# Approximate values from a learned model

[ML-r2SCAN] amorphous Si92Ta8 oxynitride with 27% N (remark: a learned potential made the glass): E_form = -2.30 eV atom⁻¹
[ML-r2SCAN] (MgO)₀.₆₆₃(Al₂O₃)₀.₁₄₃(SiO₂)₀.₁₉₄ glass (remark: a learned potential made the glass): E_form = -2.94 eV atom⁻¹